Note: every value here is a machine-learned estimate of the named method's result; none was calculated or measured. Some random noise has been added.

According to ML-estimated HSE06, the total neutral-cluster binding energy for a monovacancy with one Sb and two In substituted in its first shell in α-Ge equals 3.09 eV.
When a B dopant on a Si site next to a Re dopant on a Ge site in zinc-blende Si0.5Ge0.5 (ordered arrangement of the alloy atoms) is treated with ML-estimated HSE06, the binding energy (positive if they attract) (between neutral defects) is 0.60 eV.
Evaluating the interfacial work of separation for the Pd (111)/BaO-terminated BaSnO₃ (001) interface with sulfur at an areal density of 2.9 nm^-2 (remark: this method failed a lab check: a work of adhesion's change between two substrates) with ML-estimated r2SCAN+rVV10 gives 0.8 J m⁻².
Note that the ML-estimated r2SCAN+rVV10 separation energy per unit area (after relaxation, impurity kept on the side that minimizes the energy) for Ti₂N (110) covered first with an amount of phosphorus equivalent to 0.60 ML and then with Tl (0001) (remark: this method has passed no lab check, and failed one on pairs that react) is about 1.6 J m⁻².
The interfacial work of separation (both surfaces relaxed, impurity retained by the one that binds it more strongly) that ML-estimated r²SCAN assigns to Rh (111) on tetragonal zirconia-structured HfO₂ (001) with chlorine at a dose of 9.2e14 cm^-2 where the two meet (remark: not checked against measurements) is 0.1 J m⁻².
Result for the (Nb_Si–Zn_Si) defect complex in beta-silicon nitride, ML-estimated HSE06 level, binding energy (energy released on pairing) for neutral defects: 5.0 eV.
The binding energy (positive if they attract) (between neutral defects) that ML-estimated HSE06 assigns to a Zr interstitial defect neighboring Cd incorporated on the Ge sublattice in zincblende SiGe (an ordered alloy) is 2.31 eV.
In the ML-estimated r²SCAN description of an interstitial molybdenum atom placed at the Sc-on-Si (001) interface (remark: an idealized interface), the dopant segregation energy is -2.0 eV.
Turning to a Ru dopant on a Mo site next to Mn at an interstitial site (Ru$_\text{Mo}$–Mn$_\text{i}$) in 2H-molybdenum disulphide (P6$_{3}$/mmc, hexagonal), the ML-estimated HSE06 binding energy of the complex (neutral defects, positive = bound) amounts to 1.4 eV.
If you need the binding energy (positive if they attract) (between neutral defects) for the (Mo_Al–C_i) defect complex in θ-aluminum(III) oxide, ML-estimated HSE06 gives 2.77 eV.
For the work of separation (relaxed separated slabs minus the joined interface, per unit area, with the impurity on its preferred side) for Ir (001) bonded to ZrSiO₄ (100) with manganese impurities at 6.7e14 cm⁻² in between (remark: not checked against measurements), the ML-estimated r²SCAN value is 1.36 J m⁻².
For reference, the ML-estimated HSE06 complex binding energy (> 0 is attractive) for neutral pair from neutral constituents for the (Vac(Si) + Li(Si)) complex in zinc blende Si0.5Ge0.5 (ordered alloy) is about 1.9 eV.
ML-estimated r²SCAN segregation energy per dopant atom for interstitial gold at the Si (001) face beneath a layer of Na (remark: an idealized interface): -3.32 eV.
The entry for the complex formed by Ti in an interstitial position and Sb on the S site (Ti_i–Sb_S) in 2H-moly disulfide (P6_3/mmc, hexagonal) records the ML-estimated HSE06 pairing energy (energy cost of separating the pair) for neutral pair from neutral constituents as 0.7 eV.
If ML-estimated HSE06 is used for the complex formed by Co on a lattice site and a Co interstitial defect in C (Fd-3m), the resulting binding energy E_b (energy cost of separating the pair) for neutral pair from neutral constituents is 5.4 eV.
Based on ML-estimated HSE06, the binding energy (positive if they attract) (between neutral defects) for Li on Al's site next to interstitial Mn in zinc-blende AlAs (F-43m) is estimated at about 2.67 eV.
The binding energy E$_{b}$ for neutral defects (energy cost of separating the pair) that ML-estimated HSE06 assigns to the ($\mathrm{Na_{i}}$ + $\mathrm{Pd_{Zn}}$) complex in B4 ZnO is 2.20 eV.
The interstitial binding energy (relative to the existing neutral cluster and a distant neutral interstitial, positive if bound) obtained with ML-estimated HSE06 for a single chromium interstitial held at the Zn2V complex in Ge (germanium) is 2.2 eV.
